## Ca solute in Ru at 500 K
ML-r2SCAN results
GB segregation free energy: -1.18 eV

## Li in Cu at 500 K
ML-r2SCAN results
GB segregation free energy: -0.25 eV

## C-doped hcp-Co at 550 K
ML-r2SCAN results
GB segregation free energy: -0.56 eV

## Hg in Al at 550 K
ML-r2SCAN results
GB segregation free energy: -0.44 eV

## Bi solute in Cu at 450 K
ML-r2SCAN results
GB segregation free energy: -1.05 eV

## Re solute in Pt at 800 K
ML-r2SCAN results
GB segregation free energy: 0.00 eV

## Fe solute in Ru at 700 K
ML-r2SCAN results
GB segregation free energy: -0.28 eV

## F solute in Cu at 700 K
ML-r2SCAN results
GB segregation free energy: -0.92 eV